| Compound | Symmetry | Theory | Splitting between the lowest and second-lowest conduction bands [eV] |
|---|---|---|---|
| SrAgScTe3 | P21/m | ML-r2SCAN+rVV10 | 0.23 |
| TmScSe3 | Pmmn | ML-r2SCAN+rVV10 | 0.05 |
| Sr3P4O13 | P1 | ML-DFT (r2SCAN) | 1.07 |
| Fr2RbGaF6 | Fm-3m, No. 225 | ML-DFT (r2SCAN) | 2.18 |
| Cs4CuGaTe4 | Pban | ML-r2SCAN+rVV10 | 0.04 |
| Na4BrF3 | Pmn21, No. 31 | ML-DFT (r2SCAN) | 2.00 |
| C6H4BrGeS | P21/c, No. 14 | ML-r2SCAN+rVV10 | 0.00 |
| CsLiSBr6 | C2, No. 5 | ML-r2SCAN+rVV10 | 0.37 |
| Rb2Mg3Te4 | P21212 | ML-r2SCAN+rVV10 | 0.38 |
| Nd3AgSnS7 | P63, No. 173 | ML-DFT (r2SCAN) | 0.18 |
| BaSeO2W | Cmcm, No. 63 | ML-r2SCAN+rVV10 | 0.19 |
| BaNa2AcSi2Se5O2 | P21, No. 4 | ML-r2SCAN+rVV10 | 0.18 |
| As4Te2S4 | I41/amd, No. 141 | ML-r2SCAN+rVV10 | 0.05 |
| BaSiN2 | P21/c, No. 14 | ML-DFT (r2SCAN) | 0.14 |
| Bi2B8O15 | P21 | ML-DFT (r2SCAN) | 0.05 |
| Ba3La2WO9 | P-3m1, No. 164 | ML-DFT (r2SCAN) | 0.09 |
| Sr3Lu2UN6 | C2/m, No. 12 | ML-DFT (r2SCAN) | 0.34 |
| H34C5Br4N4O18 | P-1 | ML-r2SCAN+rVV10 | 0.11 |
| NbP2BrCl2O6 | Cmcm, No. 63 | ML-r2SCAN+rVV10 | 0.02 |
| BiGaO2(CO3) | P-1 | ML-r2SCAN+rVV10 | 0.41 |
| SrGeAs2 | C2/c, No. 15 | ML-DFT (r2SCAN) | 0.07 |
| C13H8Cu2N3O4 | Cc, No. 9 | ML-r2SCAN+rVV10 | 0.01 |
| Na6CaCoSe5 | Pc, No. 7 | ML-DFT (r2SCAN) | 0.06 |
| C20H14Ge2As2 | P21/c, No. 14 | ML-r2SCAN+rVV10 | 0.00 |
| Tl2HCl | P4/mmm, No. 123 | ML-r2SCAN+rVV10 | 1.01 |
| BeIn2O4 | P-1, No. 2 | ML-DFT (r2SCAN) | 2.47 |
| Dion–Jacobson layered perovskite CsLaNb2O7 | - | ML-DFT (r2SCAN) | 0.13 |
| W18H32N8O6PtS4 | P-1, No. 2 | ML-r2SCAN+rVV10 | 0.12 |
| CaBe5P4 | P4212 | ML-r2SCAN+rVV10 | 0.25 |
| O8H11Cl2NPtSe | P-1 | ML-r2SCAN+rVV10 | 0.11 |
| Li2Mg5(PO4)4 | P-1 | ML-DFT (r2SCAN) | 1.45 |
| Tm2CuInTe4 | Cmcm, No. 63 | ML-r2SCAN+rVV10 | 0.00 |